# Properties predicted by machine learning (not calculations)

According to ML-HSE06 + spin-orbit coupling, In0.3125Ga0.6875As/Al0.125Ga0.875As on In0.5Al0.5As(001) (remark: this method failed a lab check) has a valence band discontinuity ΔEv (positive if higher in In₀.₃₁₂₅Ga₀.₆₈₇₅As) of -0.03 eV.
At the ML-HSE06 + spin-orbit coupling level, the junction between InP₀.₅As₀.₅ and Ga₀.₁₈₇₅Al₀.₈₁₂₅As₀.₅Sb₀.₅, coherently strained to (001)-oriented InP (remark: this method failed a lab check) shows a valence band discontinuity ΔEv (positive if higher in InAs₀.₅P₀.₅) of -0.18 eV.
According to ML-HSE06 + spin-orbit coupling, the junction between In₀.₁₂₅Al₀.₂₅Ga₀.₆₂₅Sb and Ga₀.₀₆₂₅In₀.₉₃₇₅As, coherently strained to (001)-oriented InAs (remark: this method failed a lab check) has a valence band discontinuity ΔEv (positive if higher in In₀.₁₂₅Al₀.₂₅Ga₀.₆₂₅Sb) of 0.56 eV.
At the ML-HSE06 + spin-orbit coupling level, the junction between Ga₀.₃₁₂₅In₀.₆₈₇₅As and GaSb₀.₁₂₅As₀.₈₇₅, coherently strained to (001)-oriented InAs (remark: this method failed a lab check) shows a valence band discontinuity ΔEv (positive if higher in In₀.₆₈₇₅Ga₀.₃₁₂₅As) of -0.30 eV.
At the ML-HSE06 + spin-orbit coupling level, the junction between In₀.₁₈₇₅Al₀.₁₈₇₅Ga₀.₆₂₅N and Ga₀.₅Al₀.₅N, coherently strained to (0001)-oriented In₀.₀₆₂₅Al₀.₉₃₇₅N (remark: this method failed a lab check) shows a valence band discontinuity ΔEv (positive if higher in In₀.₁₈₇₅Al₀.₁₈₇₅Ga₀.₆₂₅N) of 0.54 eV.
At the ML-HSE06 + spin-orbit coupling level, the junction between Ge₀.₆₂₅Si₀.₃₇₅ and Ge₀.₃₄₃₇₅Sn₀.₆₅₆₂₅, coherently strained to (110)-oriented Si (remark: this method failed a lab check) shows a valence band discontinuity ΔEv (positive if higher in Si₀.₃₇₅Ge₀.₆₂₅) of -0.85 eV.
According to ML-HSE06 + spin-orbit coupling, the junction between In₀.₁₈₇₅Al₀.₈₁₂₅As₀.₀₆₂₅Sb₀.₉₃₇₅ and Cd₀.₁₈₇₅Mg₀.₈₁₂₅Se₀.₇₅Te₀.₂₅, coherently strained to (001)-oriented GaSb (remark: this method failed a lab check) has a valence band discontinuity ΔEv (positive if higher in In₀.₁₈₇₅Al₀.₈₁₂₅As₀.₀₆₂₅Sb₀.₉₃₇₅) of 1.57 eV.
According to ML-HSE06 + spin-orbit coupling, the junction between Ga₀.₆₈₇₅Al₀.₃₁₂₅Sb and Ga₀.₃₁₂₅Al₀.₆₈₇₅As, coherently strained to (001)-oriented AlP₀.₂₅Sb₀.₇₅ (remark: this method failed a lab check) has a valence band discontinuity ΔEv (positive if higher in Al₀.₃₁₂₅Ga₀.₆₈₇₅Sb) of 0.75 eV.
At the ML-HSE06 + spin-orbit coupling level, the junction between Ga₀.₇₅In₀.₂₅P and Al₀.₅Ga₀.₅As₀.₈₁₂₅P₀.₁₈₇₅, coherently strained to (110)-oriented GaAs (remark: this method failed a lab check) shows a valence band discontinuity ΔEv (positive if higher in In₀.₂₅Ga₀.₇₅P) of -0.06 eV.
At the ML-HSE06 + spin-orbit coupling level, the junction between Cd₀.₃₁₂₅Zn₀.₆₈₇₅Se and Zn₀.₆₂₅Cd₀.₃₁₂₅Mg₀.₀₆₂₅Se, coherently strained to (001)-oriented Zn₀.₇₅Cd₀.₂₅Se (remark: this method failed a lab check) shows a valence band discontinuity ΔEv (positive if higher in Zn₀.₆₈₇₅Cd₀.₃₁₂₅Se) of 0.05 eV.
At the ML-HSE06 + spin-orbit coupling level, the junction between Ga₀.₅₆₂₅Al₀.₄₃₇₅As and Ga₀.₄₃₇₅Al₀.₅₆₂₅As, coherently strained to (001)-oriented GaAs (remark: this method failed a lab check) shows a valence band discontinuity ΔEv (positive if higher in Al₀.₄₃₇₅Ga₀.₅₆₂₅As) of 0.07 eV.
According to ML-HSE06 + spin-orbit coupling, In0.4375Ga0.5625P0.3125Sb0.6875/InP on In0.5Ga0.5As(110) (remark: this method failed a lab check) has a valence band discontinuity ΔEv (positive if higher in In₀.₄₃₇₅Ga₀.₅₆₂₅P₀.₃₁₂₅Sb₀.₆₈₇₅) of 1.10 eV.
According to ML-HSE06 + spin-orbit coupling, the junction between Ga₀.₆₈₇₅In₀.₃₁₂₅P and Hg₀.₃₁₂₅Zn₀.₆₈₇₅S₀.₅Se₀.₅, coherently strained to (001)-oriented AlAs₀.₇₅P₀.₂₅ (remark: this method failed a lab check) has a valence band discontinuity ΔEv (positive if higher in In₀.₃₁₂₅Ga₀.₆₈₇₅P) of 0.33 eV.
At the ML-HSE06 + spin-orbit coupling level, GaAs0.5625Sb0.4375/In0.1875Al0.8125As on In0.375Ga0.625As(001) (remark: this method failed a lab check) shows a valence band discontinuity ΔEv (positive if higher in GaAs₀.₅₆₂₅Sb₀.₄₃₇₅) of 0.83 eV.
According to ML-HSE06 + spin-orbit coupling, the junction between Zn₀.₅₆₂₅Mg₀.₄₃₇₅S₀.₅Se₀.₅ and GaAs, coherently strained to (001)-oriented AlP₀.₅₆₂₅Sb₀.₄₃₇₅ (remark: this method failed a lab check) has a valence band discontinuity ΔEv (positive if higher in Zn₀.₅₆₂₅Mg₀.₄₃₇₅S₀.₅Se₀.₅) of -1.56 eV.
At the ML-HSE06 + spin-orbit coupling level, the junction between InP₀.₃₁₂₅As₀.₆₈₇₅ and InSb₀.₃₁₂₅P₀.₆₈₇₅, coherently strained to (001)-oriented InP (remark: this method failed a lab check) shows a valence band discontinuity ΔEv (positive if higher in InAs₀.₆₈₇₅P₀.₃₁₂₅) of -0.33 eV.